# A fitted model's guesses

With ML-r²SCAN, we obtain for LuTi2N3 (P-3m1) a room-temperature resistivity of 30.9 μΩ cm. Calculations on Nb2RuAl3 (P63/mmc) with ML-r²SCAN yield a room-temperature resistivity of 46.4 μΩ cm. Calculations on Co3Si (P63/mmc) with ML-r²SCAN yield a room-temperature resistivity of 25.2 μΩ cm. Calculations on HfNbFeSi2 (C2/m) with ML-GGA-PBEsol yield a room-temperature resistivity of 78 μΩ cm. Calculations on Au6SnCo (P4/mmm) with ML-r²SCAN yield a room-temperature resistivity of 21.8 μΩ cm. With ML-PBEsol + spin-orbit coupling, we obtain for Y15Ho2In3Si4Ru10 (I4/mcm) a room-temperature resistivity of 135 μΩ cm. Calculations on ThHf2Fe9 (R3m) with ML-r²SCAN yield a room-temperature resistivity of 43.3 μΩ cm. Calculations on Sr2Ni2GeN (Immm) with ML-GGA-PBEsol yield a room-temperature resistivity of 18.1 μΩ cm. Calculations on Ir2FeB2 (P-3m1) with ML-GGA-PBEsol yield a room-temperature resistivity of 18.2 μΩ cm. With ML-r²SCAN, we obtain for Er4Pt3Co (Pmm2) a room-temperature resistivity of 31.7 μΩ cm. Calculations on GdAuAs2 (P63/mcm) with ML-GGA-PBEsol yield a room-temperature resistivity of 38.5 μΩ cm. Calculations on TiPSb (P4/nmm) with ML-r²SCAN yield a room-temperature resistivity of 30.8 μΩ cm.